{"formula": "K4Ni3P8Si12 (310) surface", "sg": "No. 223", "xc": "ML-r2SCAN", "surface energy [J/m²]": 0.77}
{"formula": "CoLi2O6Rb2Si", "sg": "No. 11", "case": "absolute temperature 300 K", "xc": "ML-r2SCAN+U", "isotopically pure lattice thermal conductivity [W/(m·K)]": 1.79}